Surrogate-model predictions

1. monoclinic HfO2 (P21/c), C on O's site next to Re on Hf's site: ML-estimated HSE06 binding energy (positive if they attract) (C_O(+2) + Re_Hf(+1) → C_O–Re_Hf(+3)) 1.13 eV
2. AlN, pair made of arsenic at the nitrogen position and niobium at the aluminum position (AsN–NbAl): estimated HSE06 (remark: shallow levels aren't counted) transition level below conduction band (-1/-2) 0.08 eV
3. h-BN, pair made of arsenic at the boron position and an interstitial sodium atom (As_B–Na_i): estimated HSE06 binding energy (positive if they attract) (As_B(+1) + Na_i(+1) → As_B–Na_i(+2)) -0.58 eV
4. AlAs, pair made of strontium at the aluminum position and zinc at the aluminum position (SrAl–ZnAl): ML-predicted HSE06 binding energy (positive if they attract) (between neutral defects) 0.73 eV